Machine-learning estimates, not calculations

compound, method, remark, W_sep [J/m²]
Ca(001) on N-ended Ti3AlN(001) (antiperovskite structure), ML-estimated r2SCAN+rVV10, "this method has passed no lab check, and failed one on pairs that react", 1.41
Pm-3m BaSnO3(110) on P-4m2 InGaAs2(100) [zincblende (110)], ML-estimated r2SCAN+rVV10, -, 1.39
IrO2(100) [P4_2/mnm]/Cs2HgO2(101) [I4/mmm], ML-estimated r2SCAN+rVV10, this method failed a lab check: work of separation, 0.58
Pd2B(101) [Pnnm]/SrHg(110) [Pm-3m], ML-estimated r2SCAN+rVV10, -, 2.27